| compound | symmetry | functional | energy gain of the FM state over the most stable alternative spin configuration [meV per magnetic atom] |
|---|---|---|---|
| Zr3CrTe6 | C2/m | ML-r2SCAN | -3 |
| NiLaClO6 | P312 | ML-r2SCAN | -2 |
| Li2CrO3 | C2/m | ML-r2SCAN | -14 |
| Ce3In6GaFe3Ni5 | P1 | ML-r2SCAN | -11 |